Machine-learning estimates, not calculations

{"compound": "CaWO4(001) on RbSmO2(10-14)", "method": "surrogate r2SCAN+rVV10", "separation work [J/m^2]": 0.76}
{"compound": "Co(0001) on HfSiO4(100)", "method": "surrogate r2SCAN+rVV10", "remark": "this method failed a lab check: a work of adhesion's change between two substrates", "ideal work of separation (W_sep) [J/m^2]": 0.94}
{"compound": "PdAs2(100) on Hf(0001)", "method": "surrogate r2SCAN+rVV10", "separation work [J/m^2]": 3.62}
{"compound": "Pnma CaH2(011) on P-3m1 Pr2O2S(01-11)", "method": "surrogate r2SCAN+rVV10", "separation work [J/m^2]": 0.88}
{"compound": "Pm-3m TmIn3(100) on P4/nmm ZrSiS(001)", "method": "surrogate r2SCAN+rVV10", "separation work [J/m^2]": 1.13}
{"compound": "Ti5Si3(0001) on SnSe2(0001)", "method": "surrogate r2SCAN+rVV10", "remark": "this method failed a lab check: work of separation", "separation work [J/m^2]": 3.55}
{"compound": "Nb6C5(11-1) on cubic HfO2(111)", "method": "surrogate r2SCAN+rVV10", "remark": "this method failed a lab check: work of separation", "separation work [J/m^2]": 1.8}
{"compound": "Cmcm ScGe(001) on I4/mmm NbGa3(112)", "method": "surrogate r2SCAN+rVV10", "separation work [J/m^2]": 2.22}
{"compound": "body-centered cubic W(110) on Ca2Ga2O5(110)", "method": "surrogate r2SCAN+rVV10", "remark": "this method failed a lab check: work of separation", "separation work [J/m^2]": 1.42}
{"compound": "HoRh(110) on Rh2S3(001)", "method": "surrogate r2SCAN+rVV10", "remark": "this method failed a lab check: work of separation", "separation work [J/m^2]": 2.99}
{"compound": "AgScO2(01-12) on AlTaO4(010)", "method": "surrogate r2SCAN+rVV10", "separation work [J/m^2]": 1.64}
{"compound": "HoTl(110) on Pd7Se2(001)", "method": "surrogate r2SCAN+rVV10", "separation work [J/m^2]": 3.16}